Surrogate-model predictions for possibly hypothetical materials (not first-principles results)

Crystal & Space group & Case & Functional & Remark & Result \\
\hline
amorphous Si0.44Mg0.31Ti0.25Ox & - & - & an ML model of a learned potential & - & dens. 2.89 g/cm^3 \\
SnGeSi2 & I212121 & - & ML-DFT-r2SCAN & - & electron effective mass m* 0.267 mₑ \\
AlZn3 & P6_3/mmc, #194 & neutral aluminum vacancy (VAl), aluminum chemical potential at its upper limit & ML-r²SCAN+rVV10 & - & ΔE_f 0.30 eV \\
Pu3CdTl4O12 & Im-3m, #229 & - & ML-r²SCAN+U & - & estimated band gap 0.78 eV \\
AsTeY & R3m, #160 & - & ML-HSE06+D3 & - & estimated band gap 0.00 eV \\
NbAl2O5 & P-1, #2 & - & ML-DFT-r2SCAN & - & modulus of rigidity 116 GPa \\
PbMgS2 & R-3m & (01-15) surface, from the bulk band edges & ML-DFT-r2SCAN & - & IP 4.60 eV \\
CuZn(110) on KBr(110) (rock salt structure) & - & - & ML-r²SCAN+rVV10 & this method failed a lab check & work of separation (WoS) 0.36 J/m^2 \\
FeAl5Ti2Zr4 & Imma, #74 & - & ML-DFT-HSE06 & - & estimated band gap 0.00 eV \\
MnCoKTe2 & Cc, #9 & temperature: 300 & ML-r²SCAN+rVV10 & - & isotopically pure average lattice thermal conductivity at 300 K (r2SCAN, BTE) 0.84 W/mK \\
HgIn2Tl2BaGeTe8 & P2_1, #4 & - & ML-r²SCAN+rVV10 & - & electron effective mass m* 0.49 mₑ \\
LuTi on a HfO2 substrate & - & - & ML-DFT-r2SCAN & a learned potential made the glass & unrelaxed work of separation 4.09 J/m^2 \\